Surrogate-model predictions

orthorhombic PtSi(101)/rhombohedral CuRhO$_{2}$(10-14) junction by surrogate r2SCAN+rVV10 (remark: this method failed a lab check: work of separation) → work of separation (WoS) 2.6 J m⁻²
hexagonal SrPd$_{5}$(0001)/cubic TmIn$_{3}$(111) junction by surrogate r2SCAN+rVV10 → work of separation (WoS) 3.5 J m⁻²
orthorhombic MoP$_{2}$(111)/cubic TlBr(110) junction by surrogate r2SCAN+rVV10 (remark: this method failed a lab check: work of separation) → work of separation (WoS) 0.6 J m⁻²
rhombohedral LiPb(11-20)/orthorhombic MoGe$_{2}$(001) junction by surrogate r2SCAN+rVV10 → work of separation (WoS) 1.9 J m⁻²
hexagonal Os(0001)/cubic Al(100) junction by surrogate r2SCAN+rVV10 → work of separation (WoS) 4.5 J m⁻²
rhombohedral HgIn(10-14)/cubic PrH$_{2}$(110) junction by surrogate r2SCAN+rVV10 → work of separation (WoS) 1.5 J m⁻²
trigonal Nd$_{2}$O$_{3}$(0001)/hexagonal ZnS(0001)B junction by surrogate r2SCAN+rVV10 → work of separation (WoS) 1 J m⁻²
trigonal Ta$_{2}$C(10-10)/tetragonal ZrO$_{2}$(001) junction by surrogate r2SCAN+rVV10 (remark: this method failed a lab check: work of separation) → work of separation (WoS) 2.5 J m⁻²
P63/mmc Mg(0001) on Im-3m V(110) by surrogate r2SCAN+rVV10 → work of separation (WoS) 2.6 J m⁻²
tetragonal Hf$_{3}$Si$_{2}$(110)/tetragonal TiSb$_{2}$(110) junction by surrogate r2SCAN+rVV10 → work of separation (WoS) 3.1 J m⁻²
Pm-3m LaPb3(111) on P63/mmc Sm(0001) by surrogate r2SCAN+rVV10 → work of separation (WoS) 1.9 J m⁻²
monoclinic CuAl(11-2)/orthorhombic TaB(001) junction by surrogate r2SCAN+rVV10 → work of separation (WoS) 4 J m⁻²
trigonal Sc$_{2}$C(0001)/cubic YNi$_{2}$(111) junction by surrogate r2SCAN+rVV10 → work of separation (WoS) 2.5 J m⁻²
hexagonal Zn(0001)/cubic Cu$_{2}$O(111) junction by surrogate r2SCAN+rVV10 (remark: this method failed a lab check: work of separation) → work of separation (WoS) 1.3 J m⁻²
cubic NbN(100)/rhombohedral Bi$_{2}$Te$_{2}$Se(0001) junction by surrogate r2SCAN+rVV10 (remark: this method failed a lab check: work of separation) → work of separation (WoS) 0.8 J m⁻²
trigonal Ta$_{2}$N(11-2-1)/orthorhombic Ni$_{2}$Ge(101) junction by surrogate r2SCAN+rVV10 → work of separation (WoS) 3.9 J m⁻²